Neural-network predictions (not first-principles results)

tetragonal SrSb4SeO11(101) slab (P-42m, tetragonal) by ML-r2SCAN+rVV10 → ionization energy 5.91 eV
monoclinic La2SiO4(012) slab (Pm, monoclinic) by ML-r²SCAN → ionization energy 3.49 eV
orthorhombic ordered Al0.25In0.25Ga0.5P(110) slab (I222, orthorhombic) by ML-r²SCAN → ionization energy 5.65 eV
trigonal Cs3TlAu6S5(21-30) slab (P31m, trigonal) by ML-r2SCAN+rVV10 → ionization energy 4.42 eV
rhombohedral TlGaO2(10-11) slab (R32, rhombohedral) by ML-r²SCAN → ionization energy 5.32 eV
Ca2Mn3O8 (P63mc), (10-10) surface by ML-r2SCAN+U → ionization energy 5.47 eV
rhombohedral Li4Ge3O8(11-20) slab (R-3m, rhombohedral) by ML-r²SCAN → ionization energy 6.45 eV
tetragonal AgCaMnGeO4(103) slab (I-4, tetragonal) by ML-r2SCAN+rVV10 → ionization energy 4.36 eV
triclinic Cs3Sr2B3S6O2(1-31) slab (P-1, triclinic) by ML-r²SCAN → ionization energy 4.42 eV
orthorhombic AsHS2(100) slab (Pna2_1, orthorhombic) by ML-r²SCAN → ionization energy 6.04 eV
orthorhombic GdHfTaO6(111) slab (Pna2_1, orthorhombic) by ML-r²SCAN → ionization energy 6.56 eV
monoclinic K6Ge2O7(111) slab (P2_1/c, monoclinic) by ML-r²SCAN → ionization energy 3.68 eV
orthorhombic Zn2InAsTe2(010) slab (Imm2, orthorhombic) by ML-r2SCAN+rVV10 → ionization energy 5.22 eV
tetragonal K4Na6NbIn2OsO12(001) slab (P4/nmm, tetragonal) by ML-r²SCAN → ionization energy 1.38 eV
triclinic Ca4AlPI6O(010) slab (P1, triclinic) by ML-r²SCAN → ionization energy 5.66 eV
monoclinic Lu2Hf2O7(11-1) slab (C2/m, monoclinic) by ML-r²SCAN → ionization energy 6.52 eV
triclinic Ca5TaTi4AsO19(-212) slab (P-1, triclinic) by ML-r²SCAN → ionization energy 6.17 eV
tetragonal AgGa3N2Te2(001) slab (P-4m2, tetragonal) by ML-r2SCAN+rVV10 → ionization energy 4.28 eV
hexagonal perovskite Ba3MgSb2O9(10-10) slab by ML-r²SCAN → ionization energy 4.53 eV
trigonal Ba3PbSn2O9(0001) slab (P-3m1, trigonal) by ML-r²SCAN → ionization energy 4.87 eV
orthorhombic Rb2Nb2S6(105) slab (Immm, orthorhombic) by ML-r2SCAN+rVV10 → ionization energy 5.56 eV
orthorhombic Na2PbS3(010) slab (Cmc2_1, orthorhombic) by ML-r²SCAN → ionization energy 5.36 eV
orthorhombic Hf3SeS5(001) slab (Pnma, orthorhombic) by ML-r2SCAN+rVV10 → ionization energy 6.46 eV
orthorhombic Li2Ni3TiO8(120) slab (P2_12_12_1, orthorhombic) by ML-r²SCAN → ionization energy 5.46 eV